Machine-learning estimates, not calculations

## beta-Ga2O3, (Fe_Ga + C_Ga) complex
estimated HSE06 results
binding energy (positive if they attract) (Fermi level at the conduction band's bottom): 0.74 eV

## monoclinic HfO2 (P21/c), P on O's site next to Si on Hf's site
estimated HSE06 results
binding energy (positive if they attract) (P_O(+5) + Si_Hf(0) → P_O–Si_Hf(+5)): 3.09 eV

## zinc-blende SiC, (N_Si + Cl_C) complex
ML-estimated HSE06 results
binding energy (positive if they attract) (between neutral defects): 3.04 eV

## bixbyite In2O3, complex formed by the vanadium interstitial and Mg at the In position
surrogate HSE06 results
binding energy (positive if they attract) (Mg_In(-1) + vanadium_i(+3) → Mg_In–vanadium_i(+2)): 1.84 eV

## h-BN (P63/mmc), Sc on B's site next to Si on B's site
ML-estimated HSE06 results
binding energy (positive if they attract) (between neutral defects): 0.6 eV

## monoclinic ordered Hf0.5Zr0.5O2 (Pc), (V_Zr + Ba_Zr) complex, an ordered alloy
ML-estimated HSE06 results
binding energy (positive if they attract) (Fermi level at mid-gap): -0.34 eV

## zinc-blende ZnS (F-43m), (K_i + Nb_Zn) complex
estimated HSE06 results
binding energy (positive if they attract) (between neutral defects): 1.13 eV

## α-Al2O3 (R-3c), (Ni_Al + N_O) complex
surrogate HSE06 results
binding energy (positive if they attract) (N_O(-1) + Ni_Al(-2) → N_O–Ni_Al(-3)): -0.78 eV